Surrogate-model predictions

P$\bar{6}$m2 WC(10$\bar{1}$0) covered by R$\bar{3}$ Mo$_{3}$Te$_{4}$(10$\bar{1}$1) | surrogate r2SCAN+rVV10 | work of interfacial separation: 1.1 J m-2
I4/mmm Sr$_{4}$As$_{2}$O(001) covered by R$\bar{3}$c GaF$_{3}$(10$\bar{1}$4) | surrogate r2SCAN+rVV10 | work of interfacial separation: 1.26 J m-2
Pm$\bar{3}$m ScPt(111) covered by P6$_{3}$/mcm Zr$_{5}$Si$_{3}$(0001) | surrogate r2SCAN+rVV10 | work of interfacial separation: 3.86 J m-2
I4$_{1}$/amd Mo$_{2}$N(101) covered by Fm$\bar{3}$m TiC(100) | surrogate r2SCAN+rVV10 | work of interfacial separation: 3.76 J m-2
F$\bar{4}$3m CuBr(110) covered by I4/mmm Na$_{2}$HgO$_{2}$(001) | surrogate r2SCAN+rVV10 | work of interfacial separation: 0.21 J m-2
P4/mmm BaNb4O6(001) on I4/m Ba2CaWO6(110) | surrogate r2SCAN+rVV10 (remark: this method failed a lab check: work of separation) | work of interfacial separation: 2.66 J m-2
Pbam Ca$_{2}$SnO$_{4}$(101) covered by P6$_{2}$22 TaGe$_{2}$(10$\bar{1}$0) | surrogate r2SCAN+rVV10 (remark: this method failed a lab check: work of separation) | work of interfacial separation: 2.1 J m-2
P42/mnm TaO2(100) on P4/mmm TaRu(110) | surrogate r2SCAN+rVV10 | work of interfacial separation: 2.3 J m-2
Fm-3m TbTe(100) on Fm-3m TiN(100) | surrogate r2SCAN+rVV10 | work of interfacial separation: 0.91 J m-2
P$\bar{3}$m1 Nd$_{2}$O$_{2}$S(0001) covered by Fm$\bar{3}$m ScB$_{12}$(111) | surrogate r2SCAN+rVV10 (remark: this method failed a lab check: work of separation) | work of interfacial separation: 1.68 J m-2
Pnnm CuSe$_{2}$(010) covered by I4/mmm HfH$_{2}$(101) | surrogate r2SCAN+rVV10 | work of interfacial separation: 2.07 J m-2
I$\bar{4}$3d Y$_{2}$C$_{3}$(100) covered by I4/mmm WSi$_{2}$(101) | surrogate r2SCAN+rVV10 | work of interfacial separation: 2.36 J m-2
Cmc2$_{1}$ Y$_{3}$GaO$_{6}$(110) covered by C2/m Ca$_{3}$V$_{2}$O$_{8}$(100) | surrogate r2SCAN+rVV10 | work of interfacial separation: 1.61 J m-2
P2$_{1}$/m Ta$_{2}$Se$_{3}$(10$\bar{1}$) covered by Fm$\bar{3}$m Pt(111) | surrogate r2SCAN+rVV10 | work of interfacial separation: 1.51 J m-2